diamond (111)–Mg2Cu interface by ML-DFT (r2SCAN) => energy per unit interface area 3.1 J/m^2
CdS (000-1)–Yb3Ge5 interface by ML-DFT (r2SCAN) => energy per unit interface area -0.9 J/m^2
CdSe (10-10)–VPd3 interface by ML-DFT (r2SCAN) => energy per unit interface area 0.7 J/m^2
SiGe (001)–Mo3Ga interface by ML-DFT (r2SCAN) => energy per unit interface area 1.3 J/m^2
Cr3Ge on H-terminated diamond(001) by ML-DFT (r2SCAN) => energy per unit interface area 2.4 J/m^2
InAlAs2 (110)–Ti3SiC2 interface by ML-DFT (r2SCAN) => energy per unit interface area -0.6 J/m^2
SiGe (001)–RhSi interface by ML-DFT (r2SCAN) => energy per unit interface area 1.3 J/m^2
SiGe (001)–TaC interface by ML-DFT (r2SCAN) => energy per unit interface area 1.4 J/m^2
InGaP2 (001)–Zr2Si interface by ML-DFT (r2SCAN) => energy per unit interface area -0.3 J/m^2
InAlP2 (001)–MoIr interface by ML-DFT (r2SCAN) => energy per unit interface area 0.9 J/m^2
YC2 on F-terminated diamond(001) by ML-DFT (r2SCAN) => energy per unit interface area -2.9 J/m^2
GaAs (110)–Au3In interface by ML-DFT (r2SCAN) => energy per unit interface area 0.5 J/m^2
Sc3CoC4 on CdTe(001) by ML-DFT (r2SCAN) => energy per unit interface area -0.3 J/m^2
ZnS (001)–RhTe interface by ML-DFT (r2SCAN) => energy per unit interface area 0.8 J/m^2
BP (110)–CuS2 interface by ML-DFT (r2SCAN) => energy per unit interface area 0.9 J/m^2
diamond (001)–Ti5Si3 interface by ML-DFT (r2SCAN) => energy per unit interface area 3.5 J/m^2
In2AsP (001)–WSi2 interface by ML-DFT (r2SCAN) => energy per unit interface area 1.9 J/m^2
GaN (0001)–RhGe interface by ML-DFT (r2SCAN) => energy per unit interface area 1.7 J/m^2
CdS (000-1)–ZrGa interface by ML-DFT (r2SCAN) => energy per unit interface area -1.0 J/m^2
AuCu3 on InAlAs2(110) by ML-DFT (r2SCAN) => energy per unit interface area 0.8 J/m^2
LaGa2 on CdSe(10-10) by ML-DFT (r2SCAN) => energy per unit interface area -0.7 J/m^2
diamond (110)–YIn3 interface by ML-DFT (r2SCAN) => energy per unit interface area 3.9 J/m^2
PtSi on H-terminated diamond(001) by ML-DFT (r2SCAN) => energy per unit interface area 1.5 J/m^2
Ge (111)–Fe3Si interface by ML-DFT (r2SCAN) => energy per unit interface area 1.9 J/m^2
WIr3 on AlGaSb2(110) by ML-DFT (r2SCAN) => energy per unit interface area 0.9 J/m^2
Nb on AlP(001) by ML-DFT (r2SCAN) => energy per unit interface area 0.2 J/m^2
FeGe on AlN(10-10) by ML-DFT (r2SCAN) => energy per unit interface area 2.6 J/m^2
Si (001)–Mo2N interface by ML-DFT (r2SCAN) => energy per unit interface area 1.0 J/m^2
H-terminated diamond (001)–Zn interface by ML-DFT (r2SCAN) => energy per unit interface area 0.7 J/m^2
AlGaSb2 (110)–Rh interface by ML-DFT (r2SCAN) => energy per unit interface area -0.9 J/m^2
β-Ga2O3 (010)–ErSi interface by ML-DFT (r2SCAN) => energy per unit interface area -2.0 J/m^2
O-terminated diamond (110)–ZrIr3 interface by ML-DFT (r2SCAN) => energy per unit interface area 0.6 J/m^2